Task: estimate the ML-r2SCAN+rVV10 result for GaIr2Br12Cl6F12 [P4/mbm, No. 127].
Answer: resistivity times mean free path along best axis 66.8 ×10⁻¹⁶ Ω m²

Q: What does ML-r2SCAN give for CoPt4Zn3 [I4/mmm]?
A: The resistivity times mean free path along best axis is 14.3 ×10⁻¹⁶ Ω m².

Task: estimate the ML-r2SCAN result for Ni6Fe5 [Immm, No. 71].
Answer: resistivity times mean free path along best axis 8.2 ×10⁻¹⁶ Ω m²

Q: What does ML-r2SCAN give for Hf2FePt [P4/mmm, No. 123]?
A: The resistivity times mean free path along best axis is 9.7 ×10⁻¹⁶ Ω m².

Task: estimate the ML-r2SCAN result for La3Co2Si7 [Cmmm].
Answer: resistivity times mean free path along best axis 13.4 ×10⁻¹⁶ Ω m²

Task: estimate the ML-r2SCAN result for Ag4LaGa5 [P4/mmm, No. 123].
Answer: resistivity times mean free path along best axis 10.2 ×10⁻¹⁶ Ω m²

Task: estimate the ML-r2SCAN result for ScPd3In2 [P-3m1, No. 164].
Answer: resistivity times mean free path along best axis 12.3 ×10⁻¹⁶ Ω m²

Task: estimate the ML-r2SCAN+U result for FePdRhO6 [P-31c, No. 163].
Answer: resistivity times mean free path along best axis 46.6 ×10⁻¹⁶ Ω m²

Q: What does ML-r2SCAN give for HfMnIn5 [P4/mmm, No. 123]?
A: The resistivity times mean free path along best axis is 20.9 ×10⁻¹⁶ Ω m².

Q: What does ML-r2SCAN give for Sm2Nb5In6Co9Si2 [P2_12_12_1, No. 19]?
A: The resistivity times mean free path along best axis is 49.3 ×10⁻¹⁶ Ω m².

Task: estimate the ML-r2SCAN result for BaMg2Ag2Sn2 [R-3m, No. 166].
Answer: resistivity times mean free path along best axis 25.4 ×10⁻¹⁶ Ω m²

Task: estimate the ML-r2SCAN result for Pd7Si2Te [I4/mmm, No. 139].
Answer: resistivity times mean free path along best axis 12.4 ×10⁻¹⁶ Ω m²

Q: What does ML-r2SCAN give for Ca6Ti3Al3Ga9Pt17 [P-4m2, No. 115]?
A: The resistivity times mean free path along best axis is 19.4 ×10⁻¹⁶ Ω m².

Q: What does ML-r2SCAN give for ScAu4GaAl2 [R-3m, No. 166]?
A: The resistivity times mean free path along best axis is 11.9 ×10⁻¹⁶ Ω m².

Q: What does ML-r2SCAN give for La2BC [P4_2/m, No. 84]?
A: The resistivity times mean free path along best axis is 23.4 ×10⁻¹⁶ Ω m².

Task: estimate the ML-r2SCAN result for Mo2CoB2 [Immm, No. 71].
Answer: resistivity times mean free path along best axis 8.6 ×10⁻¹⁶ Ω m²

Task: estimate the ML-r2SCAN result for Ti3WBi2 [Imma].
Answer: resistivity times mean free path along best axis 19.6 ×10⁻¹⁶ Ω m²

Q: What does ML-r2SCAN give for CaCu8Ge4 [I4/m, No. 87]?
A: The resistivity times mean free path along best axis is 12.8 ×10⁻¹⁶ Ω m².

Q: What does ML-r2SCAN+rVV10 give for Ba2NiRh [Cm, No. 8]?
A: The resistivity times mean free path along best axis is 25.9 ×10⁻¹⁶ Ω m².

Q: What does ML-r2SCAN+rVV10 give for Cr3Te4Se2 [C2/m]?
A: The resistivity times mean free path along best axis is 20.8 ×10⁻¹⁶ Ω m².

Task: estimate the ML-r2SCAN result for BaSc2FeAgTeO2 [P4/mmm, No. 123].
Answer: resistivity times mean free path along best axis 29.1 ×10⁻¹⁶ Ω m²

Task: estimate the ML-r2SCAN result for CaGaSn [P3m1, No. 156].
Answer: resistivity times mean free path along best axis 19.1 ×10⁻¹⁶ Ω m²

Task: estimate the ML-r2SCAN result for La2Zn2In [Cmmm, No. 65].
Answer: resistivity times mean free path along best axis 12.0 ×10⁻¹⁶ Ω m²

Q: What does ML-r2SCAN give for CoIr2Pt [P4mm, No. 99]?
A: The resistivity times mean free path along best axis is 5.46 ×10⁻¹⁶ Ω m².

Q: What does ML-r2SCAN give for Sr3Ca4Mg [P4/mmm]?
A: The resistivity times mean free path along best axis is 19.7 ×10⁻¹⁶ Ω m².

Task: estimate the ML-r2SCAN result for La3Ti2AlGa3Sn2Au [Pmmn, No. 59].
Answer: resistivity times mean free path along best axis 31.7 ×10⁻¹⁶ Ω m²

Task: estimate the ML-r2SCAN result for Ti4WAl3 [P4/mmm, No. 123].
Answer: resistivity times mean free path along best axis 17.3 ×10⁻¹⁶ Ω m²

Q: What does ML-r2SCAN give for Sc2CuS4 [P21/m]?
A: The resistivity times mean free path along best axis is 17.5 ×10⁻¹⁶ Ω m².

Task: estimate the ML-r2SCAN result for Sc2Y2Ge2N [I4/mmm].
Answer: resistivity times mean free path along best axis 23.9 ×10⁻¹⁶ Ω m²

Q: What does ML-r2SCAN give for BaZn4C3 [Cmcm, No. 63]?
A: The resistivity times mean free path along best axis is 16.9 ×10⁻¹⁶ Ω m².

Q: What does ML-r2SCAN give for Ti31Ga7Ni7N15 [P-6m2]?
A: The resistivity times mean free path along best axis is 16.5 ×10⁻¹⁶ Ω m².

Q: What does ML-r2SCAN give for LaPt3Bi [P-31m, No. 162]?
A: The resistivity times mean free path along best axis is 16.5 ×10⁻¹⁶ Ω m².